Approximate values: calculated results with some random noise added.

Note that the approximate DFT (r2SCAN) highest transition state energy for dopant hopping for diffusion of Au-site Sn via Au vacancies in fcc gold is 0.5 eV.
Evaluating the highest transition state energy for dopant hopping for diffusion of Y-site Ca via Y vacancies in bixbyite yttrium(III) oxide (q = -4) (remark: The guest and the vacancy have formal charges of one sign, so they may repel, and be kept together only by the definition) with approximate hybrid DFT (HSE06) gives about 2.44 eV.
Applied to diffusion of C-site N via C vacancies in diamond-cubic carbon (q = 0, unpaired electrons: 1), approximate DFT (r2SCAN) gives the highest transition state energy for dopant hopping as 4.4 eV.
The approximate DFT (r2SCAN) highest transition state energy for dopant hopping for diffusion of Ta-site Ti via Ta vacancies in rock-salt tantalum monocarbide (remark: The lowest form has the vacancy as far from the guest as the definition allows, so they may repel, and be kept together only by the definition) is about 4.2 eV.
Within approximate DFT (r2SCAN), the highest transition state energy for dopant hopping for Pd migration by the vacancy mechanism in Mo (Im-3m, bcc, on Mo's site, paired with a vacancy of Mo) comes to 0.6 eV.
For the highest transition state energy for dopant hopping for diffusion of Al-site Au via Al vacancies in fcc aluminum, the approximate DFT (r2SCAN) value is about 0.57 eV.
